# Properties predicted by machine learning for real and hypothetical materials

* Br6 Mn1 Pb2 in P3̄1m, trigonal: ML-r2SCAN+U+rVV10 hole mass (in the ab plane) 1.83 m_e
* As2 Cs3 K1 Na2 in P3m1, trigonal: ML-r2SCAN+rVV10 hole mass (in the ab plane) 2.98 m_e